Calculated results with some random noise added

With approximate HSE06, we obtain for In on the Hf site in monoclinic HfO2 (P21/c) (remark: the host may rearrange around In_Hf(+1)) a +1/0 level relative to the VBM of 0.73 eV.